Surrogate-model predictions

1. wurtzite aluminum nitride, Li_i-Re_Al: ML-estimated HSE06 pairing energy (Fermi level in the middle of the gap, positive if bound) -0.15 eV
2. cubic scandia in #206, Sc_i-Be_i: estimated HSE06 pairing energy (Be_i× + Sc_i× -> (Be_i–Sc_i)×, positive if bound) 1.33 eV
3. zinc-blende ZnS, Cu_i-C_S: surrogate HSE06 pairing energy (neutral pair from neutral constituents, positive if bound) 3.59 eV
4. rutile titanium dioxide in #136, F_i-Si_Ti: ML-HSE06 (remark: shallow levels aren't counted) trap level E_t − E_v (+1/0) 0.57 eV
5. rutile tin dioxide in #136, Na_i-Li_i: ML-predicted HSE06 pairing energy (Li_i• + Na_i• -> (Li_i–Na_i)••, positive if bound) -0.2 eV
6. alpha-aluminum oxide in #167, N_i-Si_Al: ML-predicted HSE06 (remark: shallow levels aren't counted) trap level E_t − E_v (+2/+1) 2.33 eV
7. beryllium oxide in #186, As_i migration, wurtzite, 5+ charge state: ML-r²SCAN migration barrier 3.47 eV
8. m-hafnia, O_i-O_Hf: ML-HSE06 pairing energy (O_Hf• + O_i× -> (O_Hf–O_i)•, positive if bound) 1.04 eV